Surrogate-model predictions

P6222 NbGe2(0001) on Fm-3m PbSe(111)
functional: surrogate r²SCAN+rVV10
remark: this method failed a lab check: work of separation
work per unit area to separate the interface into two free surfaces: 1 J/m^2

Ir₃Si₄ (100) (Pnma) on top of ZrSi₂ (010) (Cmcm)
functional: surrogate r²SCAN+rVV10
work per unit area to separate the interface into two free surfaces: 3.83 J/m^2

ZrRu (100) (Pm3̄m) on top of Ti (101̄0) (P6₃/mmc)
functional: surrogate r²SCAN+rVV10
work per unit area to separate the interface into two free surfaces: 5.72 J/m^2

Fd-3m ZrMo2(100) on I4/mmm MoSi2(110)
functional: surrogate r²SCAN+rVV10
work per unit area to separate the interface into two free surfaces: 4.03 J/m^2

Al (111)/Hf-terminated SrHfO₃ (010) interface
functional: surrogate r²SCAN+rVV10
remark: this method failed a lab check: a work of adhesion's change between two substrates
reversible work per unit area to separate the interface into two free surfaces: 1.2 J/m^2

Nb₂AlC (0001) (P6₃/mmc) on top of Zn (0001) (P6₃/mmc)
functional: surrogate r²SCAN+rVV10
work per unit area to separate the interface into two free surfaces: 3.45 J/m^2

TiAl₃ (001) (I4/mmm) on top of NaInS₂ (101̄4) (R3̄m)
functional: surrogate r²SCAN+rVV10
remark: this method failed a lab check: work of separation
work per unit area to separate the interface into two free surfaces: 1.67 J/m^2

Fm-3m ZrB12(110) on Pm-3m AuZn(110)
functional: surrogate r²SCAN+rVV10
work per unit area to separate the interface into two free surfaces: 2.71 J/m^2

CuAu (101)/HfSi (111) interface
functional: surrogate r²SCAN+rVV10
remark: this method has passed no lab check, and failed one on pairs that react
reversible work per unit area to separate the interface into two free surfaces: 2.6 J/m^2

HfTe₂ (0001) (P3̄m1) on top of KI (100) (Fm3̄m)
functional: surrogate r²SCAN+rVV10
remark: this method failed a lab check: work of separation
work per unit area to separate the interface into two free surfaces: 0.22 J/m^2

HfGe₂ (001) (Cmcm) on top of Ni₂In₃ (0001) (P3̄m1)
functional: surrogate r²SCAN+rVV10
work per unit area to separate the interface into two free surfaces: 1.67 J/m^2

SrNbO₃ (010) (Pnma) on top of Lu (101̄0) (P6₃/mmc)
functional: surrogate r²SCAN+rVV10
work per unit area to separate the interface into two free surfaces: 2.49 J/m^2

Fm-3m Pd(100) on P4/nmm LiOH(001)
functional: surrogate r²SCAN+rVV10
remark: this method failed a lab check: work of separation
work per unit area to separate the interface into two free surfaces: 0.54 J/m^2

BeTe (111)B (F4̄3m) on top of Ge₂As₂Te₅ (0001) (P3̄m1)
functional: surrogate r²SCAN+rVV10
work per unit area to separate the interface into two free surfaces: 0.39 J/m^2

GaAs (100) (F4̄3m) on top of Sr₃P₄ (100) (Fdd2)
functional: surrogate r²SCAN+rVV10
work per unit area to separate the interface into two free surfaces: 1.83 J/m^2

CuAl (001) (C2/m) on top of RbDyO₂ (0001) (R3̄m)
functional: surrogate r²SCAN+rVV10
remark: this method failed a lab check: work of separation
work per unit area to separate the interface into two free surfaces: 0.39 J/m^2

Fm-3m YSe(100) on Cmc21 BaZnF4(110)
functional: surrogate r²SCAN+rVV10
remark: this method failed a lab check: work of separation
work per unit area to separate the interface into two free surfaces: 0.85 J/m^2

BN (0001) (P6₃/mmc) on top of InAs (111)A (F4̄3m)
functional: surrogate r²SCAN+rVV10
work per unit area to separate the interface into two free surfaces: 0.34 J/m^2

FeRh (100) (Pm3̄m) on top of IrP₃ (100) (Im3̄)
functional: surrogate r²SCAN+rVV10
remark: this method failed a lab check: work of separation
work per unit area to separate the interface into two free surfaces: 4.15 J/m^2

Ti₃Al (101̄0) (P6₃/mmc) on top of PtCoO₂ (0001) (R3̄m)
functional: surrogate r²SCAN+rVV10
work per unit area to separate the interface into two free surfaces: 6.99 J/m^2

Nb₃Pt (110) (Pm3̄n) on top of MgPd (110) (Pm3̄m)
functional: surrogate r²SCAN+rVV10
work per unit area to separate the interface into two free surfaces: 3.16 J/m^2

PtSi (100) (Pnma) on top of Er (101̄0) (P6₃/mmc)
functional: surrogate r²SCAN+rVV10
work per unit area to separate the interface into two free surfaces: 3.79 J/m^2

CaCrO₄ (110) (I4₁/amd) on top of Na₂PtO₂ (011) (Immm)
functional: surrogate r²SCAN+rVV10
work per unit area to separate the interface into two free surfaces: 0.66 J/m^2

PdCoO₂ (011̄5) (R3̄m) on top of Cu₂HgSiTe₄ (110) (I4̄2m)
functional: surrogate r²SCAN+rVV10
remark: this method failed a lab check: work of separation
work per unit area to separate the interface into two free surfaces: 1.49 J/m^2

Ni₃Sn₄ (001) (C2/m) on top of TaNi₂ (112) (I4/mmm)
functional: surrogate r²SCAN+rVV10
work per unit area to separate the interface into two free surfaces: 3.12 J/m^2

La₁₀Si₈O₃ (101̄0) (P6/mmm) on top of ScRh₃ (111) (Pm3̄m)
functional: surrogate r²SCAN+rVV10
work per unit area to separate the interface into two free surfaces: 3.24 J/m^2

Pm-3m RuAl(100) on Cmcm Zr3AlN(001)
functional: surrogate r²SCAN+rVV10
work per unit area to separate the interface into two free surfaces: 5.61 J/m^2

Sr₂Nb₂O₇ (010) (Cmc2₁) on top of SrSnO₃ (001) (Pnma)
functional: surrogate r²SCAN+rVV10
work per unit area to separate the interface into two free surfaces: 1.18 J/m^2

Pm-3m NiAl(110) on Pnma CaZrO3(001)
functional: surrogate r²SCAN+rVV10
remark: this method failed a lab check: work of separation
work per unit area to separate the interface into two free surfaces: 1.36 J/m^2

Gd₃GaO₆ (110) (Cmc2₁) on top of BaMg₂As₂ (101̄1) (P3̄m1)
functional: surrogate r²SCAN+rVV10
work per unit area to separate the interface into two free surfaces: 0.88 J/m^2

Fm-3m PtSn2(110) on P42/mnm IrO2(100)
functional: surrogate r²SCAN+rVV10
work per unit area to separate the interface into two free surfaces: 1.95 J/m^2

Al (111) (Fm3̄m) on top of TlSbTe₂ (0001) (R3̄m)
functional: surrogate r²SCAN+rVV10
remark: this method failed a lab check: work of separation
work per unit area to separate the interface into two free surfaces: 0.37 J/m^2